Approximate values from a learned model for materials that may not exist (not simulated directly).

With ML-r2SCAN+rVV10, we obtain for a neutral missing S atom in Fe$_3$Mn$_3$Ba$_3$SiS$_{14}$ (space group Amm2) (S-rich) an E$_f$ of 1.28 eV.
Calculations on amorphous (SiO$_2$)$_{0.824}$(Y$_2$O$_3$)$_{0.129}$(La$_2$O$_3$)$_{0.047}$ with ML-r2SCAN meta-GGA (remark: a learned potential made the glass) yield a formation energy of -3.17 eV atom⁻¹.